According to ML-r2SCAN meta-GGA, Mg5Ni5B6 (001) in Pmma, #51 has an electron work function of 3.64 eV.